Estimates for ideal, clean interfaces

When the CaO₂H₂(0001)/antimony triiodide (0001) interface is calculated with ML-predicted r²SCAN+rVV10, the work of separation is 0.22 J/m^2. When the bcc tungsten(110)/platinum manganese (001) interface is calculated with ML-predicted r²SCAN+rVV10, the work of separation is 4.7 J/m^2. We ran ML-predicted r²SCAN+rVV10 on the PrHg(111)/Ti₂InN(0001) interface and found that its work of separation is 2.78 J/m^2. When Pt3Sn(111) on TaN(001) (rock salt structure) is calculated with ML-predicted r²SCAN+rVV10 (remark: this method has passed no lab check, and failed one on pairs that react), the work of separation is 3.07 J/m^2. When Pbcn Mo2C(101) on Fm-3m Th(110) is calculated with ML-predicted r²SCAN+rVV10, the work of separation is 3.72 J/m^2. We ran ML-predicted r²SCAN+rVV10 on Pm-3m ThTe(110) on Pm-3m SrTiO3(100) (remark: this method failed a lab check: work of separation) and found that its work of separation is 1.77 J/m^2. We ran ML-predicted r²SCAN+rVV10 on Fm-3m Al(100) on Pca21 PtGeSe(100) (remark: this method failed a lab check: work of separation) and found that its work of separation is 1.67 J/m^2. We ran ML-predicted r²SCAN+rVV10 on Cu(111) on BN(110) (zinc blende structure) (remark: this method failed its lab check) and found that its work of separation is 1.25 J/m^2. When V-terminated SrVO₃(001) (cubic perovskite type) with a titanium nitride (001) overlayer is calculated with ML-predicted r²SCAN+rVV10 (remark: this method has passed no lab check, and failed one on pairs that react), the work of separation is 1.63 J/m^2. When P4/nmm TaMoN(001) on P42/mnm V8N(100) is calculated with ML-predicted r²SCAN+rVV10, the work of separation is 3.53 J/m^2. When the LaPb₃(110)/lithium iodide (110) interface is calculated with ML-predicted r²SCAN+rVV10 (remark: this method failed a lab check: work of separation), the work of separation is 0.45 J/m^2. We ran ML-predicted r²SCAN+rVV10 on the manganese titanate (01-12)/bismuth tantalate (010) interface and found that its work of separation is 1.2 J/m^2. When Pm-3n Mo3Si(100) on P-3m1 MgBe2N2(0001) is calculated with ML-predicted r²SCAN+rVV10 (remark: this method failed a lab check: work of separation), the work of separation is 1.46 J/m^2. We ran ML-predicted r²SCAN+rVV10 on yttrium fluoride (111) (β-YF3 type) with a lithium(110) overlayer (remark: this method failed a lab check: a work of adhesion's change between two substrates) and found that its work of separation is 1.04 J/m^2. When the LaRh(111)/trititanium aluminide (10-10) interface is calculated with ML-predicted r²SCAN+rVV10, the work of separation is 3.03 J/m^2. We ran ML-predicted r²SCAN+rVV10 on the Sc₃InN(110)/lead selenide (100) interface (remark: this method failed a lab check: work of separation) and found that its work of separation is 1.6 J/m^2.